Learned estimates of DFT results for materials that may not exist

Compound, Space group, Functional, Incompressibility [GPa]
NaLi15Ta16O48, P-1, ML-DFT-r2SCAN, 113
LaMgSn, Pnma, ML-DFT-r2SCAN, 52